Sc2SeS2 (Immm), Cl on Se's site
functional: ML-r2SCAN with HSE06 band edges
remark: further charges may be stable
(+/0) charge transition level above the VBM: 2.10 eV

MgGa2O4 (magnesium gallate) (No. 74), F-for-O substitution (F_O)
functional: ML-HSE
remark: further charges may be stable
(+/0) charge transition level above the VBM: 4.53 eV